# Predictions of a model fitted to DFT (not simulated directly)

Compound  Symmetry  Method  Remark  Highest phonon wavenumber at q = 0 (without LO–TO splitting) [cm⁻¹]
Ti2S  C2/m  ML-r²SCAN  without LO-TO splitting  381
Sr6Cu3Sn2Sb3  I4/mcm  ML-r²SCAN  without LO-TO splitting  209
MnMgO2  P21/m  ML-r2SCAN+U  without LO-TO splitting  556
NiSi3P4  Cm  ML-r2SCANh  without LO-TO splitting  536
Zn6CaSrC8O24  R32  ML-r²SCAN  without LO-TO splitting  1505
Ta2CaSr3O9  P-3m1  ML-r²SCAN  without LO-TO splitting  874
PdFeHf2  P4/mmm  ML-r²SCAN  without LO-TO splitting  224
inverse perovskite lithium barium fluoride  -  ML-r²SCAN  without LO-TO splitting  356
MgSb6O12H4  Cmce  ML-r²SCAN  without LO-TO splitting  3708
Sn2Mg2SbP3  C2  ML-r2SCAN+rVV10  without LO-TO splitting  354
ZnMgPF  P3221  ML-r²SCAN  without LO-TO splitting  431
CoSiTe4  P2/c  ML-r2SCAN+rVV10  without LO-TO splitting  365